Surrogate-model predictions

[ML-predicted r2SCAN+rVV10] trigonal zirconium disulfide (0001) with a hexagonal silicon nitride (0001) overlayer: ideal work of separation = 0.44 J/m^2
[ML-predicted r2SCAN+rVV10] tetragonal Ta₅Ge₃(110) with a tetragonal Hf₃Si₂(110) overlayer: ideal work of separation = 4.51 J/m^2
[ML-predicted r2SCAN+rVV10] tetragonal digallium pentatelluride (101) with a tetragonal titanium aluminide (110) overlayer (remark: this method failed a lab check: work of separation): ideal work of separation = 1.8 J/m^2
[ML-predicted r2SCAN+rVV10] Im-3m Nb(110) on R-3m Sr2NBr(10-14) (remark: this method failed a lab check: work of separation): ideal work of separation = 1.24 J/m^2